Values estimated by a neural network for materials that may not exist:

* LaIr2 on AlN(10-10): ML-r2SCAN interfacial energy γ 1.89 J m-2
* TiN/BAs(110) contact: ML-r2SCAN interfacial energy γ 2.14 J m-2
* NiBi2/SiGe(110) contact: ML-r2SCAN interfacial energy γ 0.36 J m-2
* Eu/3C-SiC(001) contact: ML-r2SCAN interfacial energy γ 0.99 J m-2